Machine-learning estimates, not calculations

compound; case; functional; result
zinc-blende InP; substitutional Cd on the In sublattice paired with substitutional Na on the In sublattice; ML-estimated HSE06; binding energy at E_F = mid-gap -0.42 eV
monoclinic HfO2; P on Hf's site next to interstitial Be; surrogate HSE06; energy gain upon P_Hf(+1) + Be_i(+2) → P_Hf–Be_i(+3) 0.63 eV